Predictions of a model fitted to DFT for known or invented materials:

When Bi15Mg32PO72 (P3) is calculated with ML-r2SCAN (remark: without LO-TO splitting), the ω_max(Γ) is 739 cm^-1. We ran ML-r2SCAN on InGa3AgSe6 (P-1) (remark: without LO-TO splitting) and found that its ω_max(Γ) is 269 cm^-1. When trizinc tellurate (Zn3TeO6) (R-3) is calculated with ML-r2SCAN+U (remark: without LO-TO splitting), the ω_max(Γ) is 739 cm^-1. When NaPa3O8 (Pm-3m) is calculated with ML-HSE06 (remark: without LO-TO splitting), the ω_max(Γ) is 630 cm^-1. When K2Ag2HfTe4 (C222) is calculated with ML-r2SCAN+rVV10 (remark: without LO-TO splitting), the ω_max(Γ) is 200 cm^-1. When Ca2Fe3O8 (P-1) is calculated with ML-r2SCAN+U (remark: without LO-TO splitting), the ω_max(Γ) is 679 cm^-1. When PbFCl-type lanthanum fluoride sulfide is calculated with ML-r2SCAN (remark: without LO-TO splitting), the ω_max(Γ) is 334 cm^-1. When Ag2BeSnTe4 (I-4) is calculated with ML-r2SCAN+rVV10 (remark: without LO-TO splitting), the ω_max(Γ) is 435 cm^-1. When monocalcium silicate (CaSiO3) (R-3) is calculated with ML-r2SCAN (remark: without LO-TO splitting), the ω_max(Γ) is 794 cm^-1. When Sr2Al2Ge2P (C2/m) is calculated with ML-r2SCAN (remark: without LO-TO splitting), the ω_max(Γ) is 409 cm^-1. When tricalcium tellurate (Ca3TeO6) (R-3) is calculated with ML-r2SCANh (remark: without LO-TO splitting), the ω_max(Γ) is 732 cm^-1. We ran ML-r2SCAN on GeP2Se4 (C2/m) (remark: without LO-TO splitting) and found that its ω_max(Γ) is 386 cm^-1. When YBO3 (P-1) is calculated with ML-r2SCAN (remark: without LO-TO splitting), the ω_max(Γ) is 1362 cm^-1. When Zn2MnTeO6 (C2/c) is calculated with ML-r2SCAN+U (remark: without LO-TO splitting), the ω_max(Γ) is 709 cm^-1. When KZnCu3F9 (P-6c2) is calculated with ML-r2SCAN (remark: without LO-TO splitting), the ω_max(Γ) is 544 cm^-1. We ran ML-r2SCAN+U+rVV10 on Ta2Mo2WO12 (Pa-3) (remark: without LO-TO splitting) and found that its ω_max(Γ) is 1025 cm^-1.